Surrogate-model predictions

Rh(111) on a Co-terminated CoSi(111) substrate; ML-predicted r2SCAN+rVV10 (remark: this method has passed no lab check, and failed one on pairs that react); reversible work per unit area to separate the interface into two free surfaces 4.2 J m⁻²
Cu(110) on a Ti2N(111) substrate; ML-predicted r2SCAN+rVV10; work per unit area to separate the interface into two free surfaces 3.2 J m⁻²
Pm-3m YPd3(100) on P-43m Cu3NbSe4(100); ML-predicted r2SCAN+rVV10 (remark: this method failed a lab check: work of separation); work per unit area to separate the interface into two free surfaces 1.6 J m⁻²
P6/mmm LaGa2(0001) on Cmcm ZrSi2(001); ML-predicted r2SCAN+rVV10; work per unit area to separate the interface into two free surfaces 2.1 J m⁻²
trigonal SiO2(10-11) on a ZnP2(001) substrate; ML-predicted r2SCAN+rVV10; work per unit area to separate the interface into two free surfaces 1.7 J m⁻²
cubic SrZrO3(110) on a BaSnO3(110) substrate; ML-predicted r2SCAN+rVV10; work per unit area to separate the interface into two free surfaces 3.2 J m⁻²
CuTe(001) on a TaO2(100) substrate; ML-predicted r2SCAN+rVV10; work per unit area to separate the interface into two free surfaces 0.3 J m⁻²
TmTl(110) on a VIr3(110) substrate; ML-predicted r2SCAN+rVV10; work per unit area to separate the interface into two free surfaces 4.2 J m⁻²
NbP(101) on an AuSn(0001) substrate; ML-predicted r2SCAN+rVV10; work per unit area to separate the interface into two free surfaces 2.3 J m⁻²
Pm-3n W(100) on Cmcm TaB(010); ML-predicted r2SCAN+rVV10; work per unit area to separate the interface into two free surfaces 6.5 J m⁻²
Rb2HgO2(101) on a t-HfO2(101) substrate; ML-predicted r2SCAN+rVV10; work per unit area to separate the interface into two free surfaces 0.3 J m⁻²
BeSe(111)A on a Sb2Te3(0001) substrate; ML-predicted r2SCAN+rVV10; work per unit area to separate the interface into two free surfaces 0.3 J m⁻²
Co2MnSi(111) on a Sm2O2S(0001) substrate; ML-predicted r2SCAN+rVV10 (remark: this method failed a lab check: work of separation); work per unit area to separate the interface into two free surfaces 2.5 J m⁻²
LaSn3(111) on a Co2AlSi2(0001) substrate; ML-predicted r2SCAN+rVV10; work per unit area to separate the interface into two free surfaces 1.9 J m⁻²
YGa2(0001) on a RbDyO2(10-14) substrate; ML-predicted r2SCAN+rVV10 (remark: this method failed a lab check: work of separation); work per unit area to separate the interface into two free surfaces 1.5 J m⁻²
Pt(100) on a GaSb(100) substrate; ML-predicted r2SCAN+rVV10 (remark: this method failed a lab check: work of separation); work per unit area to separate the interface into two free surfaces 3.6 J m⁻²
TaB(111) on a HfSi2(001) substrate; ML-predicted r2SCAN+rVV10; work per unit area to separate the interface into two free surfaces 3.8 J m⁻²
TaB2(0001) on a K3OI(100) substrate; ML-predicted r2SCAN+rVV10 (remark: this method failed a lab check: work of separation); work per unit area to separate the interface into two free surfaces 1.6 J m⁻²
Nb(100) on an Ag2BaSnS4(010) substrate; ML-predicted r2SCAN+rVV10 (remark: this method failed a lab check: work of separation); work per unit area to separate the interface into two free surfaces 2.9 J m⁻²
Al(001) on a BeO(11−20) substrate; ML-predicted r2SCAN+rVV10 (remark: this method failed a lab check: a work of adhesion's change between two substrates); reversible work per unit area to separate the interface into two free surfaces 0.4 J m⁻²
MgPd(110) on a Ca4P2O(001) substrate; ML-predicted r2SCAN+rVV10 (remark: this method failed a lab check: work of separation); work per unit area to separate the interface into two free surfaces 1.3 J m⁻²
P42/n Hf3Ge(110) on Fm-3m LuS(100); ML-predicted r2SCAN+rVV10; work per unit area to separate the interface into two free surfaces 2.7 J m⁻²
β-Co(100) on a Pd(100) substrate; ML-predicted r2SCAN+rVV10; work per unit area to separate the interface into two free surfaces 3.9 J m⁻²
Ta(100) on a TlInTe2(110) substrate; ML-predicted r2SCAN+rVV10 (remark: this method failed a lab check: work of separation); work per unit area to separate the interface into two free surfaces 2.4 J m⁻²
NaF(100) on a BiF3(100) substrate; ML-predicted r2SCAN+rVV10; work per unit area to separate the interface into two free surfaces 0.6 J m⁻²
NiAl(111) on a hexagonal C(0001) substrate; ML-predicted r2SCAN+rVV10; work per unit area to separate the interface into two free surfaces 0.7 J m⁻²
Pm-3m YbPd(110) on P-421m BaS3(001); ML-predicted r2SCAN+rVV10 (remark: this method failed a lab check: work of separation); work per unit area to separate the interface into two free surfaces 2.6 J m⁻²
Ce(111) on Ta2O5(110) (B-type pentoxide structure); ML-predicted r2SCAN+rVV10 (remark: this method failed a lab check: a work of adhesion's change between two substrates); reversible work per unit area to separate the interface into two free surfaces 2.4 J m⁻²
CuPd(110) on a Li2SiO3(100) substrate; ML-predicted r2SCAN+rVV10 (remark: this method failed a lab check: a work of adhesion's change between two substrates); reversible work per unit area to separate the interface into two free surfaces 0.7 J m⁻²
CoAl(110) on a CaB2O4(001) substrate; ML-predicted r2SCAN+rVV10 (remark: this method failed a lab check: work of separation); work per unit area to separate the interface into two free surfaces 0.6 J m⁻²
P63/mmc Ta4AlC3(0001) on P63/mmc Ti2InN(0001); ML-predicted r2SCAN+rVV10; work per unit area to separate the interface into two free surfaces 5.6 J m⁻²
FeNi(101) on a Ru2B3(10-11) substrate; ML-predicted r2SCAN+rVV10; work per unit area to separate the interface into two free surfaces 4.6 J m⁻²